# Values estimated by a neural network for known or invented materials

SrxPb1−xTiO3 (x = 0.5)/K0.5Ag0.5Ta0.75Sb0.25O3 heterojunction, (001) orientation, at the in-plane lattice constant of SrTiO3
functional: an ML model of a dielectric-dependent hybrid + SOC
remark: this method failed a lab check
hole barrier from the first layer into the second: 1.12 eV

SrSnO3/SrxCa1−xSnO3 (x = 0.5) heterojunction, (001) orientation, at the in-plane lattice constant of BiSc0.25In0.75O3
functional: an ML model of a dielectric-dependent hybrid + SOC
remark: this method failed a lab check
hole barrier from the first layer into the second: 0.05 eV

LaYO3/SrZrO3 heterojunction, (001) orientation, at the in-plane lattice constant of KNbO3
functional: an ML model of a dielectric-dependent hybrid + SOC
remark: this method failed a lab check
hole barrier from the first layer into the second: 0.48 eV

Na0.5Ag0.5TaO3/KNbO3 on SrSnO3(001)
functional: an ML model of a dielectric-dependent hybrid + SOC
remark: this method failed a lab check
hole barrier from the first layer into the second: 0.19 eV

PbSnxTi1−xO3 (x = 0.5)/BaHfxSn1−xO3 (x = 0.75) heterojunction, (001) orientation, at the in-plane lattice constant of KNbO3
functional: an ML model of a dielectric-dependent hybrid + SOC
remark: this method failed a lab check
hole barrier from the first layer into the second: 1.18 eV

SrHfxTi1−xO3 (x = 0.5)/KTaO3 heterojunction, (001) orientation, at the in-plane lattice constant of SrTiO3
functional: an ML model of a dielectric-dependent hybrid + SOC
remark: this method failed a lab check
hole barrier from the first layer into the second: 0.08 eV

β-AlInxGa1−xO3 (x = 0.25)/β-AlInxGa1−xO3 (x = 0.5) heterojunction, (001) orientation, at the in-plane lattice constant of β-AlGaO3
functional: an ML model of a dielectric-dependent hybrid + SOC
remark: this method failed a lab check
hole barrier from the first layer into the second: -0.23 eV

PbZrxTi1−xO3 (x = 0.25)/BiInO3 heterojunction, (001) orientation, at the in-plane lattice constant of SrSnO3
functional: an ML model of a dielectric-dependent hybrid + SOC
remark: this method failed a lab check
hole barrier from the first layer into the second: 0.17 eV

BaxSr1−xTiO3 (x = 0.5)/BaTiO3 heterojunction, (001) orientation, at the in-plane lattice constant of CaHfO3
functional: an ML model of a dielectric-dependent hybrid + SOC
remark: this method failed a lab check
hole barrier from the first layer into the second: 0.02 eV

LaAlxY1−xO3 (x = 0.5)/KTaxNb1−xO3 (x = 0.25) heterojunction, (001) orientation, at the in-plane lattice constant of KNbO3
functional: an ML model of a dielectric-dependent hybrid + SOC
remark: this method failed a lab check
hole barrier from the first layer into the second: -0.14 eV

YScO3/BiScxLu1−xO3 (x = 0.25) heterojunction, (001) orientation, at the in-plane lattice constant of PbHfO3
functional: an ML model of a dielectric-dependent hybrid + SOC
remark: this method failed a lab check
hole barrier from the first layer into the second: -0.79 eV

SrxPb1−xSnO3 (x = 0.5)/SrZrxSn1−xO3 (x = 0.25) heterojunction, (001) orientation, at the in-plane lattice constant of Sr0.5Ca0.5HfO3
functional: an ML model of a dielectric-dependent hybrid + SOC
remark: this method failed a lab check
hole barrier from the first layer into the second: 1.06 eV

β-Ga2O3/β-AlGaO3 heterojunction, (010) orientation, at the in-plane lattice constant of β-Al1.25In0.5Ga0.25O3
functional: an ML model of a dielectric-dependent hybrid + SOC
remark: this method failed a lab check
hole barrier from the first layer into the second: 0.01 eV

SrxPb1−xGeO3 (x = 0.5)/SrTiO3 heterojunction, (001) orientation, at the in-plane lattice constant of Ca0.5Pb0.5HfO3
functional: an ML model of a dielectric-dependent hybrid + SOC
remark: this method failed a lab check
hole barrier from the first layer into the second: 0.38 eV

Sr0.5Pb0.5Hf0.75Ge0.25O3/La0.5Y0.5Al0.25Sc0.75O3 heterojunction, (001) orientation, at the in-plane lattice constant of Sr0.5Pb0.5Hf0.75Ge0.25O3
functional: an ML model of a dielectric-dependent hybrid + SOC
remark: this method failed a lab check
hole barrier from the first layer into the second: 0.67 eV

β-AlGaO3/β-AlInxGa1−xO3 (x = 0.25) heterojunction, (001) orientation, at the in-plane lattice constant of β-In0.25Ga1.75O3
functional: an ML model of a dielectric-dependent hybrid + SOC
remark: this method failed a lab check
hole barrier from the first layer into the second: 0.06 eV

BaxPb1−xHfO3 (x = 0.5)/KNbxSb1−xO3 (x = 0.5) heterojunction, (001) orientation, at the in-plane lattice constant of La0.5Bi0.5InO3
functional: an ML model of a dielectric-dependent hybrid + SOC
remark: this method failed a lab check
hole barrier from the first layer into the second: 0.68 eV

SrZrO3/PbHfO3 heterojunction, (001) orientation, at the in-plane lattice constant of KTaO3
functional: an ML model of a dielectric-dependent hybrid + SOC
remark: this method failed a lab check
hole barrier from the first layer into the second: -1.18 eV

PbHfO3/BaZrxSn1−xO3 (x = 0.5) heterojunction, (001) orientation, at the in-plane lattice constant of BiScO3
functional: an ML model of a dielectric-dependent hybrid + SOC
remark: this method failed a lab check
hole barrier from the first layer into the second: 1.31 eV

K0.5Ag0.5Ta0.5Nb0.5O3/YScO3 heterojunction, (001) orientation, at the in-plane lattice constant of Ca0.5Pb0.5HfO3
functional: an ML model of a dielectric-dependent hybrid + SOC
remark: this method failed a lab check
hole barrier from the first layer into the second: 0.33 eV

NaTaO3/KSbO3 heterojunction, (001) orientation, at the in-plane lattice constant of Ba0.5Pb0.5GeO3
functional: an ML model of a dielectric-dependent hybrid + SOC
remark: this method failed a lab check
hole barrier from the first layer into the second: 0.13 eV

KTaxSb1−xO3 (x = 0.75)/NaNbO3 heterojunction, (001) orientation, at the in-plane lattice constant of LaAlO3
functional: an ML model of a dielectric-dependent hybrid + SOC
remark: this method failed a lab check
hole barrier from the first layer into the second: -0.24 eV

SrZrO3/BaSn0.75Ge0.25O3 on PrScO3(001)
functional: an ML model of a dielectric-dependent hybrid + SOC
remark: this method failed a lab check
hole barrier from the first layer into the second: -0.13 eV

β-(InxGa1−x)2O3 (x = 0.25)/β-(AlxGa1−x)2O3 (x = 0.125) heterojunction, (010) orientation, at the in-plane lattice constant of β-Ga2O3
functional: an ML model of a dielectric-dependent hybrid + SOC
remark: this method failed a lab check
hole barrier from the first layer into the second: 0.02 eV

KxNa1−xTaO3 (x = 0.5)/BaZrxSn1−xO3 (x = 0.5) heterojunction, (001) orientation, at the in-plane lattice constant of LaGa0.5Sc0.5O3
functional: an ML model of a dielectric-dependent hybrid + SOC
remark: this method failed a lab check
hole barrier from the first layer into the second: 0.26 eV

SrxPb1−xTiO3 (x = 0.5)/BiAlxSc1−xO3 (x = 0.25) heterojunction, (001) orientation, at the in-plane lattice constant of Sr0.5Pb0.5Zr0.25Ti0.75O3
functional: an ML model of a dielectric-dependent hybrid + SOC
remark: this method failed a lab check
hole barrier from the first layer into the second: 0.10 eV

NaNbO3/SrSnxTi1−xO3 (x = 0.5) heterojunction, (001) orientation, at the in-plane lattice constant of SrHfO3
functional: an ML model of a dielectric-dependent hybrid + SOC
remark: this method failed a lab check
hole barrier from the first layer into the second: 0.49 eV

AgTaxNb1−xO3 (x = 0.25)/SrSnxTi1−xO3 (x = 0.75) heterojunction, (001) orientation, at the in-plane lattice constant of AgTa0.25Nb0.75O3
functional: an ML model of a dielectric-dependent hybrid + SOC
remark: this method failed a lab check
hole barrier from the first layer into the second: 1.19 eV

KTaxNb1−xO3 (x = 0.75)/CaSnO3 heterojunction, (001) orientation, at the in-plane lattice constant of BaSnO3
functional: an ML model of a dielectric-dependent hybrid + SOC
remark: this method failed a lab check
hole barrier from the first layer into the second: 0.71 eV

AgTaO3/PbZr0.75Hf0.25O3 on PbSnO3(001)
functional: an ML model of a dielectric-dependent hybrid + SOC
remark: this method failed a lab check
hole barrier from the first layer into the second: -0.24 eV

β-Al0.25In0.5Ga1.25O3/β-AlIn0.25Ga0.75O3 on β-Ga2O3(−201)
functional: an ML model of a dielectric-dependent hybrid + SOC
remark: this method failed a lab check
hole barrier from the first layer into the second: 0.44 eV

β-Al0.5In0.25Ga1.25O3/β-Al1.5In0.5O3 on β-Ga2O3(001)
functional: an ML model of a dielectric-dependent hybrid + SOC
remark: this method failed a lab check
hole barrier from the first layer into the second: 0.34 eV